These calculated values have been blurred a little, so none is exact

HfSiO4 in I41/amd, Al on Si's site next to N on O's site by approximate HSE06 hybrid DFT (remark: the host may rearrange around Al_Si–N_O(+2)) → E_bind (positive if bound) for Al_{Si} (q = 0) + N_{O} (q = +2) ⇌ (Al_{Si}–N_{O}) (q = +2) 2.76 eV
3C-SiC in F-43m, substitutional O on the C site adjacent to the C vacancy by approximate HSE06 hybrid DFT → E_bind (positive if bound) for neutral defects 2.25 eV
alpha-quartz SiO2 in P3221, substitutional Sn on the Si site adjacent to interstitial F by approximate HSE06 hybrid DFT (remark: Sn_Si–F_i can rearrange into a lower defect; F_i can rearrange into a lower defect) → E_bind (positive if bound) for Sn_{Si} (q = 0) + F_{i} (q = 0) ⇌ (Sn_{Si}–F_{i}) (q = 0) 0.63 eV
Si, Zn on a lattice site adjacent to interstitial Na by approximate HSE06 hybrid DFT → E_bind (positive if bound) for neutral defects 1.8 eV
zinc-blende GaAs in F-43m, As on Ga's site next to As on Ga's site by approximate HSE06 hybrid DFT → E_bind (positive if bound) for As_{Ga} (q = +1) + As_{Ga} (q = +2) ⇌ (As_{Ga}–As_{Ga}) (q = +3) -0.12 eV
h-BN, N vacancy adjacent to interstitial H by approximate HSE06 hybrid DFT → E_bind (positive if bound) for EF at midgap 2.65 eV
monoclinic HfO2 in P21/c, substitutional Lu on the Hf site adjacent to substitutional Sc on the Hf site by approximate HSE06 hybrid DFT → E_bind (positive if bound) for Lu_{Hf} (q = -1) + Sc_{Hf} (q = -1) ⇌ (Lu_{Hf}–Sc_{Hf}) (q = -2) -0.35 eV
ZnO, substitutional In on the Zn site adjacent to substitutional Sn on the Zn site by approximate HSE06 hybrid DFT → E_bind (positive if bound) for neutral defects -0.39 eV
sinoite (Si2N2O), substitutional F on the O site adjacent to the N vacancy by approximate HSE06 hybrid DFT (remark: F_O–v_N(0) can rearrange into a lower defect; F_O–v_N can rearrange into a lower defect; v_N(0) can rearrange into a lower defect; v_N can rearrange into a lower defect) → E_bind (positive if bound) for EF at midgap 1.21 eV
wurtzite AlN in P63mc, Be on Al's site next to Li on Al's site by approximate HSE06 hybrid DFT → E_bind (positive if bound) for Be_{Al} (q = -1) + Li_{Al} (q = -1) ⇌ (Be_{Al}–Li_{Al}) (q = -2) -0.13 eV
GaN, substitutional B on the Ga site adjacent to substitutional Fe on the Ga site by approximate HSE06 hybrid DFT → E_bind (positive if bound) for B_{Ga} (q = 0) + Fe_{Ga} (q = 0) ⇌ (B_{Ga}–Fe_{Ga}) (q = 0) 0.21 eV
HfZrO4 in Pc, substitutional C on the O site adjacent to substitutional C on the O site, ordered mixed crystal by approximate HSE06 hybrid DFT (remark: a level of C_O–C_O may be missing) → E_bind (positive if bound) for neutral defects 5.02 eV
C-type Y2O3, substitutional Hf on the Y site adjacent to interstitial H by approximate HSE06 hybrid DFT → E_bind (positive if bound) for Hf_{Y} (q = +1) + H_{i} (q = +1) ⇌ (Hf_{Y}–H_{i}) (q = +2) -0.65 eV
ZrSiO4 in I41/amd, N on O's site next to N on O's site by approximate HSE06 hybrid DFT (remark: N_O–N_O(+4) may not be converged; the host may rearrange around N_O–N_O(+4)) → E_bind (positive if bound) for N_{O} (q = +2) + N_{O} (q = +2) ⇌ (N_{O}–N_{O}) (q = +4) 3.11 eV
MgO, substitutional B on the Mg site adjacent to interstitial H by approximate HSE06 hybrid DFT → E_bind (positive if bound) for neutral defects 5.64 eV
quartz-type GeO2, substitutional Al on the Ge site adjacent to substitutional F on the O site by approximate HSE06 hybrid DFT (remark: Al_Ge–F_O(-2) is lower with its parts further apart) → E_bind (positive if bound) for Al_{Ge} (q = -1) + F_{O} (q = -1) ⇌ (Al_{Ge}–F_{O}) (q = -2) -0.72 eV
anatase (TiO2), substitutional F on the O site adjacent to substitutional N on the O site by approximate HSE06 hybrid DFT (remark: F_O–N_O(+8) may not be converged; the host may rearrange around N_O(+7); N_O(+7) may not be converged) → E_bind (positive if bound) for F_{O} (q = +1) + N_{O} (q = +7) ⇌ (F_{O}–N_{O}) (q = +8) -1.25 eV
baddeleyite (ZrO2), substitutional Hf on the Zr site adjacent to substitutional Nb on the Zr site by approximate HSE06 hybrid DFT → E_bind (positive if bound) for Hf_{Zr} (q = 0) + Nb_{Zr} (q = 0) ⇌ (Hf_{Zr}–Nb_{Zr}) (q = 0) 0.22 eV
hexagonal La2O3, substitutional Y on the La site adjacent to the O vacancy by approximate HSE06 hybrid DFT → E_bind (positive if bound) for Y_{La} (q = 0) + V_{O} (q = +1) ⇌ (Y_{La}–V_{O}) (q = +1) -0.16 eV
zinc-blende SiGe, substitutional B on the Si site adjacent to the Ge vacancy, ordered mixed crystal by approximate HSE06 hybrid DFT (remark: B_Si–v_Ge(-2) can rearrange into a lower defect; B_Si(-1) can rearrange into a lower defect; v_Ge(-3) can rearrange into a lower defect) → E_bind (positive if bound) for EF at the CBM -0.69 eV
beta-Si3N4 in P63/m, substitutional B on the Si site adjacent to substitutional Mg on the Si site by approximate HSE06 hybrid DFT → E_bind (positive if bound) for B_{Si} (q = -1) + Mg_{Si} (q = -2) ⇌ (B_{Si}–Mg_{Si}) (q = -3) -1.25 eV
beta-Ga2O3 in C2/m, S on O's site next to Si on Ga's site by approximate HSE06 hybrid DFT → E_bind (positive if bound) for S_{O} (q = +2) + Si_{Ga} (q = +1) ⇌ (S_{O}–Si_{Ga}) (q = +3) -0.81 eV
wurtzite BeO in P63mc, substitutional F on the O site adjacent to the Be vacancy by approximate HSE06 hybrid DFT (remark: some electrons of F_O(-3) may be the host's own) → E_bind (positive if bound) for EF at the CBM -1.8 eV